Estimates for ideal, clean interfaces

P6₃/mmc ZrNi₃(0001) grown on Fm3̄m Ca(111) was studied in ML-predicted r2SCAN+rVV10, where its W_sep equals 2.42 J m⁻².
Within ML-predicted r2SCAN+rVV10, I4/mcm Zr₂Ni(101) grown on P3̄1c Ti₆O(0001) is found to have a W_sep of 3.8 J m⁻².
Within ML-predicted r2SCAN+rVV10, P63/mmc Re(10-10) on P63/mmc Ti2GaN(0001) is found to have a W_sep of 5.32 J m⁻².
Fd3̄m MgSc₂S₄(100) grown on Fm3̄m SrO(100) was studied in ML-predicted r2SCAN+rVV10, where its W_sep equals 0.8 J m⁻².
Within ML-predicted r2SCAN+rVV10, Fm3̄m Rh(111) grown on Fm3̄m Cu(111) is found to have a W_sep of 4 J m⁻².
Pnma BaI2(100) on P-421m BaSe3(001) was studied in ML-predicted r2SCAN+rVV10, where its W_sep equals 0.57 J m⁻².
Fm-3m Cs2TeCl6(100) on Fd-3m Lu2Ti2O7(100) was studied in ML-predicted r2SCAN+rVV10, where its W_sep equals 0.67 J m⁻².
Within ML-predicted r2SCAN+rVV10, the CoAl(110)/ZrN(001) interface (remark: this method has passed no lab check, and failed one on pairs that react) is found to have a W_sep of 2.75 J m⁻².
Within ML-predicted r2SCAN+rVV10, Pca2₁ ZrO₂(100) grown on C2/c LiTa₃O₈(110) is found to have a W_sep of 1.03 J m⁻².
P6₃/mmc Zr(0001) grown on Pnma TiSi(001) was studied in ML-predicted r2SCAN+rVV10, where its W_sep equals 3.38 J m⁻².
Within ML-predicted r2SCAN+rVV10, R32 Ni3Se2(01-12) on R-3m B6As(01-12) (remark: this method failed a lab check: work of separation) is found to have a W_sep of 1.69 J m⁻².
I4/mcm SrS2(112) on I4/mmm Tb2O2Te(103) was studied in ML-predicted r2SCAN+rVV10, where its W_sep equals 0.86 J m⁻².
the Ag(111)/Y-terminated YB₂(0001) interface was studied in ML-predicted r2SCAN+rVV10 (remark: this method has passed no lab check, and failed one on pairs that react), where its W_sep equals 2.35 J m⁻².
P3₁21 GeO₂(101̄1) grown on P3₁21 Te(101̄0) was studied in ML-predicted r2SCAN+rVV10, where its W_sep equals 0.68 J m⁻².
Within ML-predicted r2SCAN+rVV10, Fm3̄m K₂SnCl₆(100) grown on I4̄2d CuBS₂(101) is found to have a W_sep of 0.38 J m⁻².
Pm3̄m ScAl₃(100) grown on Ibam SiS₂(110) was studied in ML-predicted r2SCAN+rVV10 (remark: this method failed a lab check: work of separation), where its W_sep equals 0.47 J m⁻².
Within ML-predicted r2SCAN+rVV10, the Co(0001)/NbSi₂(112̄1) interface (remark: this method has passed no lab check, and failed one on pairs that react) is found to have a W_sep of 4.14 J m⁻².
Within ML-predicted r2SCAN+rVV10, the CoAl(110)/β-silicon nitride-type Si₃N₄(0001) interface (remark: this method failed its lab check) is found to have a W_sep of 2.27 J m⁻².
P6₃/mmc Ta₂AlC(0001) grown on Pa3̄ PdSb₂(111) was studied in ML-predicted r2SCAN+rVV10, where its W_sep equals 3.46 J m⁻².
Within ML-predicted r2SCAN+rVV10, P6₃/mmc Ti₃SiC₂(0001) grown on P6/mmm AlB₂(0001) is found to have a W_sep of 7.13 J m⁻².
the Al(001)/Hf-terminated SrHfO₃(101) interface was studied in ML-predicted r2SCAN+rVV10 (remark: this method failed a lab check: a work of adhesion's change between two substrates), where its W_sep equals 1.48 J m⁻².
Within ML-predicted r2SCAN+rVV10, P6₃/mmc Ti₂InN(0001) grown on R3c BiAlO₃(112̄0) (remark: this method failed a lab check: work of separation) is found to have a W_sep of 4.37 J m⁻².
Fm3̄m TiN(100) grown on Fd3̄m CoCr₂O₄(100) was studied in ML-predicted r2SCAN+rVV10 (remark: this method failed a lab check: work of separation), where its W_sep equals 2.95 J m⁻².
Pm-3m CuAu3(110) on P6/mmm YSi2(11-20) was studied in ML-predicted r2SCAN+rVV10, where its W_sep equals 2.16 J m⁻².
P6₃/mmc Sm(0001) grown on P4/mmm MnPt(110) was studied in ML-predicted r2SCAN+rVV10, where its W_sep equals 3.08 J m⁻².
Within ML-predicted r2SCAN+rVV10, the RuAl(110)/B-terminated TaB₂(0001) interface (remark: this method has passed no lab check, and failed one on pairs that react) is found to have a W_sep of 4.07 J m⁻².
Fm-3m Ir(100) on R-3 NaBiO3(0001) was studied in ML-predicted r2SCAN+rVV10 (remark: this method failed a lab check: work of separation), where its W_sep equals 2.69 J m⁻².
P6₃/mmc Ti₃SiC₂(0001) grown on Fm3̄m La(100) was studied in ML-predicted r2SCAN+rVV10, where its W_sep equals 3.23 J m⁻².
Pm3̄m HoTl(110) grown on Fm3̄m BaO(100) was studied in ML-predicted r2SCAN+rVV10 (remark: this method failed a lab check: work of separation), where its W_sep equals 1.01 J m⁻².
the Re(0001)/C-terminated Ti₃AlC(111) interface was studied in ML-predicted r2SCAN+rVV10 (remark: this method has passed no lab check, and failed one on pairs that react), where its W_sep equals 5.55 J m⁻².
Ni(001) on TiSi-ended Ti5Si3(10−11) (Mn5Si3 structure) was studied in ML-predicted r2SCAN+rVV10 (remark: this method has passed no lab check, and failed one on pairs that react), where its W_sep equals 4.36 J m⁻².
Within ML-predicted r2SCAN+rVV10, P3̄m1 La₂O₃(0001) grown on R3̄m RbHoS₂(112̄0) is found to have a W_sep of 0.8 J m⁻².